crystal; space group; case; functional; migration energy ΔEm [eV]
SrZrAs2; P63/mmc, No. 194; diffusion of interstitial arsenic, path: the easiest; ML-r2SCAN+rVV10 on a learned potential's paths; 0.51
LuMn3BiAsO9; R3, No. 146; manganese vacancy (Vac_Mn) diffusion, ion charge: 2, path: the easiest; ML-r2SCAN+U on a learned potential's paths; 1.34
BeGa2SnN4; I-42m, No. 121; diffusion of interstitial beryllium, ion charge: 2, path: the easiest; ML-r2SCAN on a learned potential's paths; 1.83
SrS; Fm-3m, No. 225; diffusion of interstitial strontium, ion charge: 2, path: the easiest; ML-HSE06 on a learned potential's paths; 0.93